MgTa2S4 (Imm2), (010) surface, from the bulk band edges / ML-HSE06 hybrid DFT / ionisation energy 4.23 eV
junction between InPSb (12.5% Sb) and In0.1875Al0.8125As0.75Sb0.25 (substrate: AlAs(110)) / ML-HSE06+SOC (remark: this method failed a lab check) / valence band offset (InP0.875Sb0.125 relative to In0.1875Al0.8125As0.75Sb0.25) 0.06 eV